ML estimates for real and hypothetical materials

When Si₀.₄₂Sr₀.₃₆Sc₀.₂₂O₁.₅₃ glass is calculated with an ML model of a learned potential, the mass per unit volume is 3.5 g/cm^3.